# Values estimated by a neural network for materials that may not exist (not simulated directly)

Formula  Symmetry  Functional  Clamped-ion dielectric permittivity ε(∞)
F2 O12 P4 Re1 Tc1  C2/c, no. 15  ML-HSE06  2.83
H3 O8 V1 Y3  P2₁/m, no. 11  ML-HSE06  3.55
strontium zinc oxysulfide (SrZnOS)  Pca2₁, no. 29  ML-HSE06  4.10
O12 Te1 Yb6  R3̄, no. 148  ML-r²SCAN  4.36